crystal & symmetry & theory & result \\
\hline
Ba₃Pt₂Mg₄ & C2/m, no. 12 & ML-r²SCAN & plasma frequency 2.93 eV \\
In₁₃Bi₃ & Amm2, no. 38 & ML-r²SCAN & energy of formation 0.03 eV per atom \\